Surrogate-model predictions

- molybdite-type MoO₃(100)/Pb(001) interface: ML-estimated r2SCAN+rVV10 (remark: this method failed a lab check: a work of adhesion's change between two substrates) W_sep 0.61 J m-2
- tetragonal Sn(110)/tetragonal LaOF(001) interface: ML-estimated r2SCAN+rVV10 (remark: this method failed a lab check: work of separation) W_sep 0.6 J m-2